Estimates, from a fitted model

Table. ML-estimated average atomic volume [Å³].
Tb2H16Se3O20 | 10.63
orthorhombic NdIO5 (#33) | 14.01
Te23H6F10O2S2 | 22.5
Ti7H4N2O2S | 9.82
Ge7F5Cl5OTi | 21.9
SrFe2Ge2O8 | 13.60
MnGa2 | 15.93
tetragonal InSiPd5 (#123) | 15.27
CeP2Au | 20.1
Sc4V3Ni6H3O21 | 10.84
As2CeNa3 | 24.8
Nb5Pd3 | 16.47
Y6Co23 | 14.40
RbCs2P | 40.4
K2Er2GeS2 | 27.4
Rb2SiSe3.76Te0.24 | 32.3
Rb4NaGeClO8 | 17.71
R-3m Ba2NI | 31.9
K6SbH5O2F2 | 18.75
ScFeH7C2S8 | 16.14
AsCo3CrO7 | 11.03
NdNb12Fe4 | 17.02
Tb3P4Pd7 | 16.47
P63 La3AlCoS7 | 22.4
La5Cu4As4I2O4 | 20.3
La2H9N5C4O15 | 10.57
cubic Ag0.94Pd0.06 (#225) | 16.90
NiBiO2Cl | 16.07
Zn(AuSe)2 | 21.7
HoIr2Ge2 | 17.23
Cs3Nb2PSe11 | 31.6
AsRb2Se2 | 35.2